Values estimated by a neural network for real and hypothetical materials.

ML-r²SCAN+D3 run on a-Te₃₀As₂₆Sb₂₄Si₁₆S₄ (remark: a learned potential made the glass) finished: formation energy per atom = 0.03 eV per atom
ML-r²SCAN+D3 run on amorphous As41Te59 (remark: a learned potential made the glass) finished: formation energy per atom = 0.12 eV per atom
ML-r²SCAN+D3 run on a-S₅₂Sb₂₈Ge₂₀ (remark: a learned potential made the glass) finished: formation energy per atom = -0.17 eV per atom
ML-r²SCAN+D3 run on a-Te₄₀Ge₃₁Sb₁₂Se₁₀Si₇ (remark: a learned potential made the glass) finished: formation energy per atom = 0.02 eV per atom
ML-r²SCAN+D3 run on amorphous Sb36Se45Te19 (remark: a learned potential made the glass) finished: formation energy per atom = -0.12 eV per atom
ML-r²SCAN+D3 run on a-As₅₄Se₄₆ (remark: a learned potential made the glass) finished: formation energy per atom = 0.02 eV per atom
ML-r²SCAN+D3 run on a-Te₇₇Ge₁₅As₈ (remark: a learned potential made the glass) finished: formation energy per atom = 0.09 eV per atom
ML-r²SCAN+D3 run on amorphous Ga₇₂Sb₁₅Si₈As₅ alloy (remark: a learned potential made the glass) finished: formation energy per atom = -0.33 eV per atom
ML-r2SCAN run on a-Ta₂O₅-SiO₂ (47.1 mol% Ta₂O₅, balance SiO₂) (remark: a learned potential made the glass) finished: formation energy per atom = -2.92 eV per atom
ML-r2SCAN run on amorphous Si44Sc31Mg17Ti8 oxynitride with 31% N (remark: a learned potential made the glass) finished: formation energy per atom = -2.55 eV per atom
ML-r2SCAN run on a-La₂O₃-SiO₂-Al₂O₃ (41.3 mol% SiO₂ and 17.5 mol% Al₂O₃, balance La₂O₃) (remark: a learned potential made the glass) finished: formation energy per atom = -3.43 eV per atom
ML-r²SCAN+D3 run on amorphous Si11Ge89 (remark: a learned potential made the glass) finished: formation energy per atom = -0.19 eV per atom
ML-r2SCAN run on a-Si₀.₄₆Al₀.₃₂Y₀.₂₂O₁.₁₅N₀.₃₈ (remark: a learned potential made the glass) finished: formation energy per atom = -2.67 eV per atom
ML-r²SCAN+D3 run on a-Ga₂₉Ge₂₂S₂₂Si₁₇Te₁₀ (remark: a learned potential made the glass) finished: formation energy per atom = -0.24 eV per atom
ML-r²SCAN+D3 run on a-S₄₅Ge₂₅Si₁₆Ga₁₄ (remark: a learned potential made the glass) finished: formation energy per atom = -0.32 eV per atom
ML-r²SCAN+D3 run on a-Te₆₉As₂₀Sb₁₁ (remark: a learned potential made the glass) finished: formation energy per atom = 0.09 eV per atom